A machine-learned model estimated all of the following values to approximate the stated functional; they are not calculations or measurements. Some random noise has been added.

Q: What is the surrogate hybrid DFT (HSE06) Eb for neutral pair from neutral constituents (positive = bound) for the complex formed by a Co interstitial defect and a Pd interstitial defect in zinc-blende SiGe (F-43m, an ordered alloy)? A: 1.2 eV.
If surrogate DFT (r2SCAN) is used for magnesium occupying one Si site at the boundary between Si(001) and a film of a-Ta0.6Si0.4O2.3 (remark: an idealized interface; a learned potential made the glass), the resulting best-site segregation energy is -1.8 eV.
Note that the surrogate hybrid DFT (HSE06) association energy (> 0 is attractive) for neutral defects for the (Zn(Si) + Ag(i)) complex in Si is about 1.9 eV.
Applied to tin at a site normally held by Si at the a-B0.9Hf0.1O1.55/Si(001) interface (remark: an idealized interface; a learned potential made the glass), surrogate DFT (r2SCAN) gives the bulk-to-interface transfer energy (dopant energy at the best interface site minus that in the semiconductor) as -0.3 eV.
If you need the segregation energy per atom (most stable interface position minus a position inside the semiconductor) for interstitial aluminum at the interface of Sc3Si5 on SiGe(110) (remark: an idealized interface), surrogate DFT (r2SCAN) gives -2.17 eV.
The segregation energy (minimum dopant energy over interface sites minus its energy within the semiconductor) that surrogate DFT (r2SCAN) assigns to the B_i defect at the plane of contact between ZrPt3 and SiGe(001) (remark: an idealized interface) is about -2.7 eV.
The predicted association energy for neutral defects (energy cost of separating the pair) for a Se–vacancy defect pair (SeO–VO) in wurtzite ZnO, using surrogate hybrid DFT (HSE06), is 0.1 eV.
According to surrogate r2SCAN+rVV10, the relaxed work of separation (impurity left on the energetically preferred surface) for Au(001) in contact with β-YF3-structured YF3(111) across an interface containing aluminum at a coverage of 1/3 ML (remark: this method failed a lab check: a work of adhesion's change between two substrates) equals 1.07 J m⁻².
In the case of a vacancy of O next to Be on Al's site in α-Al2O3 (R-3c), the binding energy (positive if they attract) (between neutral defects) from surrogate hybrid DFT (HSE06) is about 4.4 eV.
